Machine-learning estimates, not calculations

| Formula | Symmetry | System | Method | Remark | Result |
|---|---|---|---|---|---|
| α-quartz SiO2 | P3221 | interstitial Cu next to interstitial Na | ML-predicted HSE06 | shallow levels aren't counted | +3/+2 transition level relative to the CBM (downward) 6.87 eV |
| HfSiO4 | I41/amd | F on O's site next to K on Hf's site | ML-predicted HSE06 | shallow levels aren't counted | transition level below conduction band (+2/+1) 6.86 eV |
| wurtzite ZnO | P63mc | P atom occupying a Zn site paired with Ti at a Zn site | ML-estimated HSE06 | shallow levels aren't counted | transition level below conduction band (+5/+3) 1.47 eV |
| cubic Y2O3 | - | Cl at an O site paired with an extra, interstitial N atom | ML-predicted HSE06 | shallow levels aren't counted | energy of the +3/+2 transition below the conduction band bottom 4.31 eV |
| BN | F-43m | Zr on B's site next to interstitial vanadium (V, which isn't a vacancy) | estimated hybrid DFT (HSE06) | shallow levels aren't counted | (2+/3+) thermodynamic transition level below the conduction band edge 3.74 eV |
| cubic GaP | - | complex of Li in place of one Ga atom and Ta at a Ga site | ML-HSE06 | shallow levels aren't counted | CBM-referenced depth of ε(-1/-2) 0.23 eV |
| bulk 2H-WSe2 | - | H_i defect and Ni at an interstitial site on neighbouring sites | ML-predicted HSE06 | shallow levels aren't counted | charge transition level (+1/0) below the conduction band minimum 0.37 eV |
| hexagonal La2O3 | - | Zr in place of one La atom paired with a Cl atom at an interstitial site | surrogate HSE06 | shallow levels aren't counted | charge transition level (+3/+2) below the conduction band minimum 5.06 eV |
| β-Ga2O3 | - | As at a site normally held by O and the Ti_Ga substitutional defect on neighbouring sites | ML-HSE06 | shallow levels aren't counted | +6/+4 level below the conduction band minimum 3.35 eV |
| ZB GaAs | - | complex of the Cu-on-Ga substitution and P at a site normally held by Ga at nearest-neighbour separation | ML-estimated HSE06 | shallow levels aren't counted | +1/0 transition level relative to the CBM (downward) 1.29 eV |
| monoclinic ZrO2 | - | Se at a site normally held by O next to substitutional C on the O site | ML-predicted HSE06 | shallow levels aren't counted | transition level below conduction band (0/-2) 1.75 eV |
| θ-Al2O3 | - | yttrium at an aluminum site beside chlorine in place of one oxygen atom | estimated HSE06 | shallow levels aren't counted | ε(+2/+1) measured down from the conduction band edge 6.49 eV |
| HfZrO4 | Pc | nearest-neighbour pair of the Cr_i defect and the F-on-O substitution, an ordered alloy | estimated HSE06 | shallow levels aren't counted | charge transition level (+1/0) below the conduction band minimum 0.97 eV |
| zinc-blende GaSb | - | single Na atom replacing Ga in the first coordination shell of the Cr interstitial | ML-predicted HSE06 | shallow levels aren't counted | distance of the 0/-1 level below the conduction band 0.28 eV |
| monoclinic HfO2 | - | N on O's site next to Sn on Hf's site | surrogate HSE06 | shallow levels aren't counted | depth of the +4/+3 level below the CBM 4.61 eV |
| tetragonal SrTiO3 | - | complex of Ca at a Ti site and a Ta atom occupying a Sr site | surrogate HSE06 | shallow levels aren't counted | E_C − ε(+1/0) 0.47 eV |